# Estimates from a network trained on simulations for materials that may not exist

Zr in P63/mmc, dilute Pd solute; ML-DFT-r2SCAN; solution energy referenced to the solute's elemental chemical potential: -0.5 eV
β-Al0.75In0.25GaO3/β-(Al0.375Ga0.625)2O3 heterostructure on a (010) β-Al1.5In0.5O3 substrate; an ML model of a dielectric-dependent hybrid + spin-orbit coupling (remark: this method failed a lab check); valence band offset (β-Al0.75In0.25GaO3 relative to β-Al0.75Ga1.25O3): 0.0 eV
Tl2OsO5 in Pnma, (101) surface; ML-DFT-r2SCAN; *HCOO adsorption energy ΔE from r2SCAN: -0.6 eV
AgSbSe2F6(001) surface in C2/c, monoclinic, from the bulk band edges; ML-DFT-r2SCAN; ionization potential (IP): 7.1 eV
KRuON in Pca21, orthorhombic; ML-DFT-r2SCAN (remark: without LO-TO splitting); top zone-centre optical mode: 913 cm⁻¹
lithium phosphate in Pmn21, orthorhombic, O-site Br; ML-r2SCAN with HSE06 band edges (remark: further charges may be stable); acceptor ionization energy (0/−): 5.4 eV
Li2SrSn2Te4(11-20) surface in R-3m, rhombohedral; ML-RPBE; C adsorption energy (RPBE): 4.8 eV
Be20PoS19 in I-4, tetragonal, V_Be migration, ion charge: 1, path: the easiest; ML-HSE06 on a learned potential's paths; activation energy for migration: 1.6 eV